Surrogate-model predictions

m-hafnium oxide, Hf_O-N_i by ML-estimated HSE06 hybrid DFT → binding energy Eb (Hf_O (q = 0) + N_i (q = -3) -> (Hf_O-N_i) (q = -3), positive means attraction) 1.41 eV